According to ML-r2SCAN, CdZnTe2(001) contacted by ScNiGa2 has an interface energy of 0.35 J/m².
At the ML-r²SCAN with HSE06 band edges level, La on Sr's site in SrCuScSe2S (space group Cmcm) (remark: further charges may be stable) shows a transition level ε(+1/0) measured from the VBM of 1.59 eV.